Estimates, from a fitted model

# ML-estimated bandgap [eV]; ML-estimated static dielectric constant ε_s; ML-estimated optical dielectric constant; ML-estimated melting temperature T_m [K]; ML-estimated average atomic volume [Å³]
Cs2AgBi0.53Sb0.47Br6 | 2.15 13.5 4.90 811 36.0
RbSmTe2 [R-3m] | 2.21 11.4 6.0 1537 38.0
As2Pb3Se3 | 0.30 98 21.8 1022 26.9
Cd2.94Zn0.06Sb2 | 0.38 30.1 18.9 742 28.5
Rb2Se4Mo | 1.77 8.5 4.82 890 33.9
KFe3O5 | 1.91 13.5 4.57 1549 12.77
SrCaSeF | 2.71 9.9 4.21 1641 22.7
K0.12MgSiAg1.88S4 | 3.11 8.2 5.0 1203 21.4
KDy2Ag3Te5 | 1.22 15.4 8.6 1232 29.8
Na2PdO2 | 1.69 10.3 4.16 1285 13.22
B5.76Al0.24As | 3.21 8.0 7.0 2202 9.52
CsV(CuS2)2 | 1.49 7.8 5.5 1173 23.9
HgSCl | 2.64 14.4 5.2 623 25.1
BiOBr0.58I0.42 | 1.87 40.0 6.9 914 22.4
C0.8B0.2S2 | 3.42 4.05 3.70 421 23.8
CdCr2S3.88Se0.12 | 1.60 10.6 7.3 1647 19.18